Estimated by a model fitted to DFT

surrogate r2SCAN+rVV10 run on BaSiF₆(112̄0) covered by Ni(100) (remark: this method failed a lab check: work of separation) finished: work of separation per unit area = 0.4 J m⁻²
surrogate r2SCAN+rVV10 run on Zr(0001)–TaN(101̄1) (ε-TaN structure) interface (remark: this method has passed no lab check, and failed one on pairs that react) finished: interface separation energy = 4.4 J m⁻²
surrogate r2SCAN+rVV10 run on SrTl(110) covered by PdHg(110) finished: work of separation per unit area = 1.7 J m⁻²
surrogate r2SCAN+rVV10 run on tetragonal BaTiO₃(100) covered by FeRh(110) (remark: this method failed a lab check: work of separation) finished: work of separation per unit area = 2 J m⁻²
surrogate r2SCAN+rVV10 run on C2/m Ni3Sn4(001) on Pnnm CrB4(101) finished: work of separation per unit area = 2.5 J m⁻²
surrogate r2SCAN+rVV10 run on Cmcm Pd3Te2(010) on P21/m HfTe3(001) finished: work of separation per unit area = 1 J m⁻²
surrogate r2SCAN+rVV10 run on BaAgSb(0001) covered by PtCoO₂(011̄2) (remark: this method failed a lab check: work of separation) finished: work of separation per unit area = 0.8 J m⁻²
surrogate r2SCAN+rVV10 run on RbF(100) covered by ScGe(001) (remark: this method failed a lab check: work of separation) finished: work of separation per unit area = 0.7 J m⁻²
surrogate r2SCAN+rVV10 run on Ga(010)–TaN(001) (rock salt structure) interface (remark: this method has passed no lab check, and failed one on pairs that react) finished: interface separation energy = 1.8 J m⁻²
surrogate r2SCAN+rVV10 run on FePt(001) covered by ZrB₁₂(100) finished: work of separation per unit area = 5 J m⁻²
surrogate r2SCAN+rVV10 run on CeO₂(111) covered by CuS(0001) (remark: this method failed a lab check: work of separation) finished: work of separation per unit area = 1.3 J m⁻²
surrogate r2SCAN+rVV10 run on Be(0001)–B-terminated ScB₂(112̄1) (aluminium diboride type) interface (remark: this method has passed no lab check, and failed one on pairs that react) finished: interface separation energy = 3.7 J m⁻²
surrogate r2SCAN+rVV10 run on PbSe(110) covered by K₃Sb(101̄0) finished: work of separation per unit area = 0.6 J m⁻²
surrogate r2SCAN+rVV10 run on I4/mmm Mn2Au(001) on P63/mmc TaS2(0001) finished: work of separation per unit area = 2 J m⁻²
surrogate r2SCAN+rVV10 run on Ti₃AlN(100) covered by HfTe₃(001) finished: work of separation per unit area = 1.5 J m⁻²
surrogate r2SCAN+rVV10 run on I4/mmm Gd2BiO2(001) on Pm-3m YbIn(110) finished: work of separation per unit area = 1.7 J m⁻²
surrogate r2SCAN+rVV10 run on Al(111)–NbSi₂(112̄1) (C40 type) interface (remark: this method has passed no lab check, and failed one on pairs that react) finished: interface separation energy = 2.7 J m⁻²
surrogate r2SCAN+rVV10 run on BaAg₅(112̄1) covered by SmRh(100) finished: work of separation per unit area = 2.5 J m⁻²
surrogate r2SCAN+rVV10 run on SiSe₂(110) covered by K₂MgH₄(001) finished: work of separation per unit area = 0.2 J m⁻²
surrogate r2SCAN+rVV10 run on P31c Si3N4(10-10) on F-43m GaN(110) finished: work of separation per unit area = 2.5 J m⁻²
surrogate r2SCAN+rVV10 run on SrPd₂(100) covered by YPd₃(100) finished: work of separation per unit area = 2.8 J m⁻²
surrogate r2SCAN+rVV10 run on Pnma Cr3C2(001) on I4/mmm Sr2TiO4(001) (remark: this method failed a lab check: work of separation) finished: work of separation per unit area = 1.3 J m⁻²
surrogate r2SCAN+rVV10 run on SrBi₂Ta₂O₉(100) covered by V(110) (remark: this method failed a lab check: work of separation) finished: work of separation per unit area = 4.6 J m⁻²
surrogate r2SCAN+rVV10 run on BaPbO₃(121) covered by rhombohedral Al₂O₃(0001) finished: work of separation per unit area = 1.5 J m⁻²
surrogate r2SCAN+rVV10 run on Ti₃AlN(110) covered by Ba₃SnO(100) finished: work of separation per unit area = 2 J m⁻²
surrogate r2SCAN+rVV10 run on Nb(110)–HfC(001) (rock salt type) interface (remark: this method has passed no lab check, and failed one on pairs that react) finished: interface separation energy = 3.3 J m⁻²
surrogate r2SCAN+rVV10 run on CaWO₄(001) covered by ZrSi₂(001) (remark: this method failed a lab check: work of separation) finished: work of separation per unit area = 0.8 J m⁻²
surrogate r2SCAN+rVV10 run on AlSb(111)B covered by Pt₂B(0001) (remark: this method failed a lab check: work of separation) finished: work of separation per unit area = 2.5 J m⁻²
surrogate r2SCAN+rVV10 run on MoO₃(100) covered by CuAlSe₂(110) finished: work of separation per unit area = 0.6 J m⁻²
surrogate r2SCAN+rVV10 run on Rh(001)–Nb₂C(0001) (anti-CdI2 type) interface (remark: this method has passed no lab check, and failed one on pairs that react) finished: interface separation energy = 6.4 J m⁻²
surrogate r2SCAN+rVV10 run on ZrSi(010) covered by CoSi(100) finished: work of separation per unit area = 2.9 J m⁻²
surrogate r2SCAN+rVV10 run on Pm-3n Nb3Sn(110) on Pbca PdS2(001) (remark: this method failed a lab check: work of separation) finished: work of separation per unit area = 3.8 J m⁻²